Calculated results with some random noise added

crystal  case  method  binding energy (positive if they attract) (Y_Al(0) + N_i(0) → Y_Al–N_i(0)) [eV]
wurtzite AlN  Y on the Al site next to a N interstitial  approximate HSE06  0.46